Machine-learning estimates, not calculations

zinc-blende GaSb (F-43m), diffusion of interstitial germanium, net charge 0
functional: estimated DFT (r2SCAN)
migration barrier: 0.63 eV

diamond-cubic Ge (Fd-3m), substitutional fluorine atom paired with a substitutional indium atom
functional: ML-hybrid DFT (HSE06)
remark: shallow levels aren't counted
(+/0) level relative to the valence band maximum: 0.37 eV

zinc-blende GaAs, zirconium atom occupying a gallium lattice site paired with interstitial gallium
functional: surrogate hybrid DFT (HSE06)
remark: shallow levels aren't counted
(+/0) level relative to the valence band maximum: 1.14 eV

sinoite (Si$_2$N$_2$O), aluminum atom occupying a silicon lattice site paired with a tantalum atom occupying a silicon lattice site
functional: ML-hybrid DFT (HSE06)
remark: shallow levels aren't counted
(0/-) level relative to the valence band maximum: 5.05 eV

zinc-blende BAs, hafnium atom occupying a boron lattice site paired with interstitial beryllium
functional: ML-hybrid DFT (HSE06)
complex binding energy (isolated defects minus complex) for Hf$_\text{B}$ (q = +1) + Be$_\text{i}$ (q = 0) -> (Hf$_\text{B}$–Be$_\text{i}$) (q = +1): 0.29 eV

rutile SnO2 (P42/mnm), Si on Sn's site next to a vacancy of O
functional: ML-hybrid DFT (HSE06)
complex binding energy (isolated defects minus complex) for Si$_\text{Sn}$ (q = 0) + V$_\text{O}$ (q = +2) -> (Si$_\text{Sn}$–V$_\text{O}$) (q = +2): 0.85 eV

zinc-blende ZnSe (F-43m), diffusion of interstitial germanium, net charge 0
functional: ML-predicted DFT (r2SCAN)
migration barrier: 0.66 eV

monoclinic InGaZnO$_4$ (P2/m), beryllium atom occupying a zinc lattice site paired with interstitial sodium, long-range-ordered alloy
functional: estimated hybrid DFT (HSE06)
complex binding energy (isolated defects minus complex) for neutral defects: 0.25 eV

2H-MoS$_2$ (P6$_3$/mmc), aluminum atom occupying a molybdenum lattice site paired with a chlorine atom occupying a sulfur lattice site
functional: ML-estimated hybrid DFT (HSE06)
remark: shallow levels aren't counted
(-/2-) level relative to the valence band maximum: 0.81 eV

wurtzite GaN (P63mc), Fe on Ga's site next to Mn on Ga's site
functional: ML-predicted hybrid DFT (HSE06)
remark: shallow levels aren't counted
(+/0) level's depth below the conduction band minimum: 2.28 eV

4H-SiC, chlorine atom occupying a silicon lattice site paired with interstitial chlorine
functional: ML-hybrid DFT (HSE06)
remark: shallow levels aren't counted
(3+/2+) level relative to the valence band maximum: 0.08 eV

w-AlN, boron atom occupying an aluminum lattice site paired with a molybdenum atom occupying an aluminum lattice site
functional: ML-estimated hybrid DFT (HSE06)
remark: shallow levels aren't counted
(0/-) level relative to the valence band maximum: 4.58 eV

diamond (C), substitutional arsenic atom paired with interstitial sodium
functional: ML-hybrid DFT (HSE06)
remark: shallow levels aren't counted
(2+/+) level relative to the valence band maximum: 3.44 eV

anatase (TiO$_2$), sodium atom occupying a titanium lattice site paired with interstitial hydrogen
functional: estimated hybrid DFT (HSE06)
complex binding energy (isolated defects minus complex) for neutral defects: 2.89 eV

zinc-blende GaP, carbon atom occupying a phosphorus lattice site paired with interstitial manganese
functional: ML-hybrid DFT (HSE06)
remark: shallow levels aren't counted
(+/0) level relative to the valence band maximum: 0.92 eV

α-quartz SiO2 (P3221), Mg on Si's site next to interstitial Cu
functional: ML-hybrid DFT (HSE06)
complex binding energy (isolated defects minus complex) for Fermi energy at mid-gap: 2.9 eV

monoclinic Ga$_2$O$_3$, calcium atom occupying a gallium lattice site paired with a vacancy on the gallium sublattice
functional: surrogate hybrid DFT (HSE06)
complex binding energy (isolated defects minus complex) for Ca$_\text{Ga}$ (q = -1) + V$_\text{Ga}$ (q = 0) -> (Ca$_\text{Ga}$–V$_\text{Ga}$) (q = -1): 0.73 eV

theta-Al2O3 (C2/m), Mg on Al's site next to Na on Al's site
functional: ML-predicted hybrid DFT (HSE06)
remark: shallow levels aren't counted
(2-/3-) level relative to the valence band maximum: 2.38 eV

wurtzite BeO (P6$_3$mc), migration of the P$_\text{O}$–V$_\text{O}$ pair, singly negative
functional: surrogate DFT (r2SCAN)
migration barrier: 5.21 eV

rutile GeO$_2$, nitrogen atom occupying an oxygen lattice site paired with interstitial cobalt
functional: estimated hybrid DFT (HSE06)
complex binding energy (isolated defects minus complex) for neutral defects: 2.4 eV

monoclinic HfO$_2$ (P2$_1$/c), copper atom occupying a hafnium lattice site paired with a sulfur atom occupying an oxygen lattice site
functional: surrogate hybrid DFT (HSE06)
complex binding energy (isolated defects minus complex) for Cu$_\text{Hf}$ (q = -1) + S$_\text{O}$ (q = +6) -> (Cu$_\text{Hf}$–S$_\text{O}$) (q = +5): 4.72 eV

diamond cubic Si (Fd-3m), Pd on Si's site next to interstitial Li
functional: ML-estimated hybrid DFT (HSE06)
complex binding energy (isolated defects minus complex) for Fermi energy at the valence band edge: -0.09 eV

zinc-blende InP (F-43m), oxygen atom occupying a phosphorus lattice site paired with an antimony atom occupying an indium lattice site
functional: estimated hybrid DFT (HSE06)
complex binding energy (isolated defects minus complex) for neutral defects: 1.29 eV

zinc-blende CdTe (F-43m), bromine atom occupying a tellurium lattice site paired with interstitial manganese
functional: ML-predicted hybrid DFT (HSE06)
remark: shallow levels aren't counted
(+/0) level relative to the valence band maximum: 1.38 eV

2H-WS$_2$, lanthanum atom occupying a tungsten lattice site paired with a rhenium atom occupying a tungsten lattice site
functional: ML-hybrid DFT (HSE06)
complex binding energy (isolated defects minus complex) for Fermi energy at mid-gap: 0.9 eV

zinc-blende ZnS (F-43m), diffusion of interstitial arsenic, singly negative
functional: ML-estimated DFT (r2SCAN)
migration barrier: 0.81 eV

BN (F-43m), C on N's site next to Mn on B's site
functional: estimated hybrid DFT (HSE06)
complex binding energy (isolated defects minus complex) for C$_\text{N}$ (q = 0) + Mn$_\text{B}$ (q = +1) -> (C$_\text{N}$–Mn$_\text{B}$) (q = +1): 2.43 eV

m-ZrO$_2$, selenium atom occupying an oxygen lattice site paired with a tin atom occupying a zirconium lattice site
functional: ML-predicted hybrid DFT (HSE06)
remark: shallow levels aren't counted
(4+/2+) level relative to the valence band maximum: 0.89 eV

beta-Si$_3$N$_4$, phosphorus atom occupying a nitrogen lattice site paired with interstitial nitrogen
functional: ML-predicted hybrid DFT (HSE06)
remark: shallow levels aren't counted
(2+/+) level relative to the valence band maximum: 1.02 eV

MgO (Fm-3m), Li on Mg's site next to interstitial vanadium (V, which isn't a vacancy)
functional: ML-predicted hybrid DFT (HSE06)
remark: shallow levels aren't counted
(+/0) level relative to the valence band maximum: 4.49 eV

hexagonal La2O3 (P-3m1), Ga on La's site next to Li on La's site
functional: estimated hybrid DFT (HSE06)
remark: shallow levels aren't counted
(+/0) level relative to the valence band maximum: 0.63 eV

ZrSiO4 (I41/amd), S migration by the vacancy mechanism, zircon-type, on O's site, paired with a vacancy of O, charge 0
functional: ML-predicted DFT (r2SCAN)
migration barrier: 4.02 eV